ML-r²SCAN with hybrid band edges predicts that a 4H-SiC channel with an amorphous Be0.5Ti0.5O1.29N0.14 dielectric (remark: a learned potential made the glass; this method failed a lab check) has a conduction band step from the semiconductor to the insulator of -0.4 eV. ML-r²SCAN with hybrid band edges gives a GaN channel with an amorphous Sc0.7Si0.3ON0.43 dielectric (remark: a learned potential made the glass; this method failed a lab check) a conduction band step from the semiconductor to the insulator of 1.8 eV. ML-r²SCAN with hybrid band edges predicts that a GaN channel with an amorphous Be0.5Dy0.5O0.76N0.33 dielectric (remark: a learned potential made the glass; this method failed a lab check; 4f levels left out) has a conduction band step from the semiconductor to the insulator of 1.3 eV. ML-r²SCAN with hybrid band edges predicts that a 4H-SiC channel with an amorphous B0.8Ti0.2O1.37N0.15 dielectric (remark: a learned potential made the glass; this method failed a lab check) has a conduction band step from the semiconductor to the insulator of 1.3 eV. ML-r²SCAN with hybrid band edges gives a GaN channel with an amorphous Mg0.6Hf0.4O0.85N0.37 dielectric (remark: a learned potential made the glass; this method failed a lab check) a conduction band step from the semiconductor to the insulator of 1.0 eV. ML-r²SCAN with hybrid band edges predicts that a GaN channel with an amorphous Ba0.5Nb0.5O1.27N0.32 dielectric (remark: a learned potential made the glass; this method failed a lab check) has a conduction band step from the semiconductor to the insulator of 1.4 eV. ML-r²SCAN with hybrid band edges predicts that amorphous Ga0.8Sr0.2O1.4 on Si (remark: a learned potential made the glass; this method failed a lab check) has a conduction band step from the semiconductor to the insulator of -0.1 eV. ML-r²SCAN with hybrid band edges predicts that amorphous Zn0.6Tb0.4O1.2 on GaN (remark: a learned potential made the glass; this method failed a lab check; 4f levels left out) has a conduction band step from the semiconductor to the insulator of 0.1 eV. ML-r²SCAN with hybrid band edges predicts that a 4H-SiC channel with an amorphous Al0.6Dy0.4O1.5 dielectric (remark: a learned potential made the glass; this method failed a lab check; 4f levels left out) has a conduction band step from the semiconductor to the insulator of 0.8 eV. ML-r²SCAN with hybrid band edges gives a monolayer WSe2 channel with an amorphous Ba2Ta2O7 dielectric (remark: a learned potential made the glass; this method failed a lab check) a conduction band step from the semiconductor to the insulator of 2.5 eV. ML-r²SCAN with hybrid band edges gives a GaAs channel with an amorphous SiO1.45N0.36 dielectric (remark: a learned potential made the glass; this method failed a lab check) a conduction band step from the semiconductor to the insulator of 3.5 eV. ML-r²SCAN with hybrid band edges gives a Si channel with an amorphous AlNdO3 dielectric (remark: a learned potential made the glass; this method failed a lab check; 4f levels left out) a conduction band step from the semiconductor to the insulator of 1.9 eV. ML-r²SCAN with hybrid band edges gives a GaAs channel with an amorphous Ta0.8Hf0.2O2.4 dielectric (remark: a learned potential made the glass; this method failed a lab check) a conduction band step from the semiconductor to the insulator of 1.3 eV. ML-r²SCAN with hybrid band edges predicts that a 4H-SiC channel with an amorphous Si0.6Pr0.4O1.5 dielectric (remark: a learned potential made the glass; this method failed a lab check; 4f levels left out) has a conduction band step from the semiconductor to the insulator of 1.8 eV. ML-r²SCAN with hybrid band edges gives an InAs channel with an amorphous Ti0.9Tb0.1O1.95 dielectric (remark: a learned potential made the glass; this method failed a lab check; 4f levels left out) a conduction band step from the semiconductor to the insulator of 2.0 eV. ML-r²SCAN with hybrid band edges gives a monolayer MoSe2 channel with an amorphous Al0.8Ta0.2O1.7 dielectric (remark: a learned potential made the glass; this method failed a lab check) a conduction band step from the semiconductor to the insulator of 1.6 eV. ML-r²SCAN with hybrid band edges predicts that a monolayer MoSe2 channel with an amorphous SixTi1−xO2 (x = 0.8) dielectric (remark: a learned potential made the glass; this method failed a lab check) has a conduction band step from the semiconductor to the insulator of 1.4 eV. ML-r²SCAN with hybrid band edges gives amorphous B0.8Ga0.2O1.5 on monolayer WSe2 (remark: a learned potential made the glass; this method failed a lab check) a conduction band step from the semiconductor to the insulator of 1.7 eV. ML-r²SCAN with hybrid band edges gives a GaN channel with an amorphous B0.7Si0.3ON0.43 dielectric (remark: a learned potential made the glass; this method failed a lab check) a conduction band step from the semiconductor to the insulator of 4.1 eV. ML-r²SCAN with hybrid band edges predicts that a Ge7Sn channel with an amorphous Ga2O3 dielectric (remark: a learned potential made the glass; this method failed a lab check) has a conduction band step from the semiconductor to the insulator of 0.7 eV. ML-r²SCAN with hybrid band edges gives amorphous Ta0.9Nb0.1O2.14N0.24 on GaN (remark: a learned potential made the glass; this method failed a lab check) a conduction band step from the semiconductor to the insulator of 0.9 eV. ML-r²SCAN with hybrid band edges gives a 4H-SiC channel with an amorphous BaxZn1−xO (x = 0.7) dielectric (remark: a learned potential made the glass; this method failed a lab check) a conduction band step from the semiconductor to the insulator of -0.5 eV. ML-r²SCAN with hybrid band edges gives a Si channel with an amorphous B0.8Zn0.2O1.4 dielectric (remark: a learned potential made the glass; this method failed a lab check) a conduction band step from the semiconductor to the insulator of 2.4 eV. ML-r²SCAN with hybrid band edges predicts that a 4H-SiC channel with an amorphous Rh0.7Ti0.3ON0.43 dielectric (remark: a learned potential made the glass; this method failed a lab check) has a conduction band step from the semiconductor to the insulator of -0.5 eV.